# Surrogate-model predictions for known or invented materials

[ML-r2SCAN and r2SCAN+rVV10] triclinic Sr5Li3GdGa2As8 (space group P-1, no. 2): birefringence magnitude = 0.241
[ML-HSE] CoSbS4 (space group I41md): birefringence magnitude = 0.326
[ML-r2SCAN0, of the electrons alone, at long wavelengths] BaCaGe2O6 (space group P3m1): birefringence magnitude = 0.036
[ML-r2SCAN+U and HSE06] triclinic PbLaBiSnO6 (space group P1, no. 1): birefringence magnitude = 0.049
[ML-r2SCAN+U and HSE06] triclinic SrLaMnVO6 (space group P1, no. 1): birefringence magnitude = 0.072
[ML-r2SCAN and r2SCAN+rVV10] monoclinic KSmGeSe4 (space group P21, no. 4): birefringence magnitude = 0.368
[ML-HSE] rhombohedral CaAl3NOF12 (space group R3m, no. 160): birefringence magnitude = 0.021
[ML-HSE] CsMg2Mn8O19 (space group C2): birefringence magnitude = 0.760